Estimates, from a fitted model

compound | ML-estimated electrical resistivity [μΩ cm]
Nb₇B₈Pt₆: 98
GdLa₄Al₈ intermetallic: 95
hafnium silicide Hf₃Si [P4₂/n]: 118
barium palladium germanide BaPd₄Ge₁₂: 91
Yb₂Ag intermetallic: 35.1
Mn₀.₅Co₀.₅ intermetallic [Fm3̄m]: 19.5
nickel vanadium selenide NiVSe: 233
platinum nickel copper selenide Pt₁.₉₅Ni₀.₀₅CuSe₄: 182
Ca₄Bi₃ intermetallic: 306
Mo2Mn2C: 75
CsOs2As2: 181
BaRu₃Pb₆ intermetallic: 162
Nb₂O₂P: 140
Mg₃Al₉Si₅Ni: 34.2
ScSiLuFe₂Pt₃: 109
Yb₂Pd₂Pb intermetallic [P4₂/mnm]: 27.2
Ca₃Dy₂Cd₆ intermetallic: 25.7
AlZn: 5.4
Gd(GeTi)₂: 102
titanium aluminum carbide Ti₄AlC₃: 34.1
Pt₀.₇₅Ni₀.₂₅ intermetallic: 12.4
europium iron silicide EuFe₃Si₁₁: 164
cobalt germanide Co₃Ge₄: 74
CoCu intermetallic: 7.4